Compound & Space group & Case & Theory & Remark & Result \\
\hline
amorphous Zn$_{30.4}$La$_{7.8}$Ga$_{7.8}$O$_{53.9}$ & - & - & ML-r²SCAN+rVV10 & a learned potential made the glass & volumetric mass density 5.67 g/cm^3 \\
Al alloyed with N (T = 450 K) & - & - & ML-DFT (r2SCAN) & - & Gibbs free energy of grain boundary segregation -0.39 eV \\
NaAlO$_{2}$ & R$\bar{3}$c, #167 & - & ML-DFT (r2SCAN) & without LO-TO splitting & highest optical phonon frequency at Γ 739 cm^-1 \\
CaSn3Al2 & I-4m2 & (001) surface & ML-DFT (r2SCAN) & - & r²SCAN ΔE$_{ads}$(O) -0.82 eV \\
TbAgSe2 & I41md & - & ML-DFT (r2SCAN) & - & CBM effective mass 0.246 mₑ \\
ZnGa$_{2}$TiO$_{6}$ & R3, #146 & $\mathrm{Si_{Ga}}$ center & ML-hybrid DFT (HSE06) & further charges may be stable & (+/0) donor level above the valence band 4.03 eV \\
CdAl$_{2}$GeSe$_{6}$ & C2/m, #12 & - & ML-r²SCAN+rVV10 & - & formation energy -0.68 eV per atom \\
F$\bar{4}$3m AlP (110) deposited on P2$_{1}$2$_{1}$2$_{1}$ BaSiO$_{3}$ (001) & - & - & ML-r²SCAN+rVV10 & this method failed a lab check & separation work 0.96 J m⁻² \\
ZnSiSbP & P1 & P vacancy & ML-hybrid DFT (HSE06) & further charges may be stable & (+/0) donor level above the valence band 0.44 eV \\
Sr2NiF6 & P42/mnm & - & ML-r²SCAN+U and HSE06 & - & static relative permittivity 6.27 \\
amorphous Ta$_{18.8}$La$_{7.2}$Si$_{5.3}$O$_{68.6}$ & - & - & ML-DFT (r2SCAN) & a learned potential made the glass & static k value 16.4 \\
V$_{3}$O$_{7}$ & C2/c, #15 & - & ML-r²SCAN+U & - & predicted band gap 0.80 eV \\
amorphous Ga$_{20.2}$Ge$_{10.3}$Zr$_{6.2}$O$_{63.3}$ & - & - & ML-r²SCAN+rVV10 & a learned potential made the glass & volumetric mass density 4.98 g/cm^3 \\
SiO$_{2}$/HfO$_{2}$ (amorphous, oxide dipole layer with Ti/Sc = 75/25) & - & - & ML-DFT (r2SCAN) & a learned potential made the glass; this method failed a lab check; the HfO2 is largely crystalline & threshold-voltage change (ΔV$_{TH}$) -0.066 V \\
TiTaN$_{2}$ (001) & Pmma, #51 & - & ML-DFT (r2SCAN) & - & E$_{vac}$ − E$_{F}$ 2.91 eV \\
PbZr$_{0.75}$Ti$_{0.25}$O$_{3}$/SrZrO$_{3}$ heterojunction, strained to Sr$_{0.5}$Pb$_{0.5}$Hf$_{0.75}$Ti$_{0.25}$O$_{3}$ (001) & - & - & an ML model of a dielectric-dependent hybrid + SOC & this method failed a lab check & E$_{c}$(SrZrO$_{3}$) - E$_{c}$(PbZr$_{0.75}$Ti$_{0.25}$O$_{3}$) 1.43 eV \\
ScIr4Si & P21/m & (011) surface & ML-DFT (r2SCAN) & - & surface energy γ 2.30 J m⁻² \\
Sr3PbZr4O12 & R3m & - & ML-hybrid DFT (HSE06) & - & predicted band gap 4.81 eV \\
In2AlAs3 & C2221 & interstitial H & an ML model of the study of a defect (r²SCAN+rVV10, against HSE06's band edges) & further charges may be stable & mid-gap defect formation energy in the most favourable chemical-potential limit 1.80 eV \\
amorphous Al82N18 at 2.586 g/cm³ & - & - & ML-r²SCAN+rVV10 & a learned potential made the glass & energy of formation ΔE$_{f}$ -0.24 eV per atom \\
Sn$_{2}$Nb$_{2}$O$_{7}$ & Cc, #9 & at 300 K & ML-DFT (r2SCAN) & - & k$_{L}$ (no isotope scattering) 1.55 W m-1 K-1 \\
Eu$_{3}$RuO$_{7}$ & Cmmm, #65 & - & ML-hybrid DFT (HSE06) & - & predicted band gap 1.98 eV \\
La$_{2}$BC$_{2}$ (411) & I4/mmm, #139 & - & ML-DFT (r2SCAN) & - & E$_{vac}$ − E$_{F}$ 2.27 eV \\
Ba$_{2}$GaGeAs & P2$_{1}$/m, #11 & - & ML-r²SCAN+rVV10 & - & plasma frequency 0.32 eV \\